| Compound | Symmetry | Case | Theory | Remark | Valence band maximum below the vacuum level [eV] |
|---|---|---|---|---|---|
| AlSi<sub>4</sub>C<sub>4</sub>N | P3m1 | (0001)-oriented surface | ML-r²SCAN | - | 4.60 |
| Y6CrSi2S14 | P1 | (11-1) surface | ML-r²SCAN | - | 4.39 |
| KNaPtO<sub>2</sub> | P2<sub>1</sub>/m | (001)-oriented surface | ML-r²SCAN | - | 1.64 |
| MnTe | P6<sub>3</sub>mc | (10-10)-oriented surface | ML-r²SCAN | - | 5.72 |
| Li<sub>4</sub>Sr<sub>3</sub>Si<sub>2</sub>N<sub>6</sub> | C2/m | (31-2)-oriented surface | ML-r²SCAN | - | 2.57 |
| Na2(NH3)2Te | C2/m | (10-1) surface | ML-r²SCAN | - | 4.04 |
| Sn<sub>3</sub>SSe<sub>2</sub> | Pnma | (100)-oriented surface | ML-r2SCAN+rVV10 | - | 4.71 |
| DyCrO<sub>3</sub> | Pnma | (101)-oriented surface | ML-r2SCAN+rVV10 | 4f levels left out | 4.53 |
| Zn2GaPS2(0 1 0) surface | Cmc2_1, #36 | - | ML-r2SCAN+rVV10 | - | 5.94 |
| KLu11BiNb3O16 | Cm | (010) surface | ML-r²SCAN | - | 2.72 |
| LiInP<sub>2</sub> | F-43m | (110)-oriented surface | ML-r2SCAN+rVV10 | - | 4.61 |
| Cs<sub>2</sub>CaCu<sub>2</sub>B<sub>3</sub>I<sub>15</sub> | P-1 | (01-1)-oriented surface | ML-r2SCAN+rVV10 | - | 5.75 |